{"formula": "Hf2TiO5", "sg": "#1", "xc": "ML-r2SCAN+U", "bulk elastic modulus [GPa]": 188}